{"formula": "Y2Ni2Ag", "sg": "Immm", "xc": "ML-r²SCAN", "remark": "probably metallic, and in good metals electrons carry most of the heat", "lower limit of lattice thermal conductivity [W/(m·K)]": 0.64}
{"formula": "Ba₅Sn₂Zn", "sg": "#140", "xc": "ML-r²SCAN", "remark": "probably metallic, and in good metals electrons carry most of the heat", "lower limit of lattice thermal conductivity [W/(m·K)]": 0.26}